Machine-learning estimates, not calculations

ML-r2SCAN+rVV10 run on face-centered cubic Ag(111) on cubic CuCl(111)A (remark: this method failed a lab check: work of separation) finished: interfacial work of separation = 0.51 J m⁻²
ML-r2SCAN+rVV10 run on cubic TaC(100) on hexagonal HfB₂(0001) finished: interfacial work of separation = 4.23 J m⁻²
ML-r2SCAN+rVV10 run on cubic HfC(100) on trigonal HfTe₂(0001) finished: interfacial work of separation = 0.67 J m⁻²
ML-r2SCAN+rVV10 run on F-43m NiMnSb(100) on Pmn21 Ag3PS4(100) (remark: this method failed a lab check: work of separation) finished: interfacial work of separation = 1.75 J m⁻²
ML-r2SCAN+rVV10 run on fcc Pt(111) on cubic YbHg(111) finished: interfacial work of separation = 3.4 J m⁻²
ML-r2SCAN+rVV10 run on rutile IrO₂(110) on orthorhombic GaO₂H(100) (remark: this method failed a lab check: work of separation) finished: interfacial work of separation = 1.1 J m⁻²
ML-r2SCAN+rVV10 run on Pt₃Sn(111) bonded to CuAl2-structured Ta₂Si(101) (remark: this method has passed no lab check, and failed one on pairs that react) finished: interfacial work of separation = 3.95 J m⁻²
ML-r2SCAN+rVV10 run on bcc Mo(110) on orthorhombic V₂C(111) finished: interfacial work of separation = 4.72 J m⁻²
ML-r2SCAN+rVV10 run on hexagonal CuS(0001) on tetragonal Rb₂CaH₄(001) (remark: this method failed a lab check: work of separation) finished: interfacial work of separation = 0.75 J m⁻²
ML-r2SCAN+rVV10 run on tetragonal Ta₅Ge₃(101) on tetragonal SrCu₂O₂(100) (remark: this method failed a lab check: work of separation) finished: interfacial work of separation = 2.17 J m⁻²
ML-r2SCAN+rVV10 run on cubic CoAl(110) on cubic MgTe₂(110) (remark: this method failed a lab check: work of separation) finished: interfacial work of separation = 1.67 J m⁻²
ML-r2SCAN+rVV10 run on Fm-3m Mg2Sn(111) on P63/mmc Al5C3N(0001) finished: interfacial work of separation = 0.64 J m⁻²
ML-r2SCAN+rVV10 run on hexagonal Zr₅Si₃(10-10) on orthorhombic RuB₂(110) finished: interfacial work of separation = 4.42 J m⁻²
ML-r2SCAN+rVV10 run on monoclinic TaTe₂(20-1) on WC-type MoP(0001) finished: interfacial work of separation = 2.2 J m⁻²
ML-r2SCAN+rVV10 run on fcc Cu(111) on trigonal SiTe₂(10-10) finished: interfacial work of separation = 1.36 J m⁻²
ML-r2SCAN+rVV10 run on cubic SnTe(111) on trigonal TiS₂(0001) finished: interfacial work of separation = 0.45 J m⁻²
ML-r2SCAN+rVV10 run on bcc Nb(110) on rhombohedral KLaTe₂(10-11) (remark: this method failed a lab check: work of separation) finished: interfacial work of separation = 1.2 J m⁻²
ML-r2SCAN+rVV10 run on Pbcm CaNb2O4(100) on Fm-3m CaSe(100) finished: interfacial work of separation = 0.69 J m⁻²
ML-r2SCAN+rVV10 run on K(110) on YAlO3(100) (orthorhombic perovskite structure) (remark: this method failed a lab check: a work of adhesion's change between two substrates) finished: interfacial work of separation = 0.57 J m⁻²
ML-r2SCAN+rVV10 run on Fm-3m Co2MnGa(100) on P-3m1 Sc2C(0001) finished: interfacial work of separation = 3.81 J m⁻²
ML-r2SCAN+rVV10 run on hexagonal WN(10-10) on rhombohedral Ba₂NF(10-14) (remark: this method failed a lab check: work of separation) finished: interfacial work of separation = 1.12 J m⁻²
ML-r2SCAN+rVV10 run on tetragonal CoSn₂(101) on hexagonal MnBi(10-10) finished: interfacial work of separation = 1.26 J m⁻²
ML-r2SCAN+rVV10 run on bcc Nb(100) on rhombohedral Ni₃C(10-14) finished: interfacial work of separation = 4.97 J m⁻²
ML-r2SCAN+rVV10 run on cubic LuMg(111) on cubic TiIr₃(111) finished: interfacial work of separation = 4.01 J m⁻²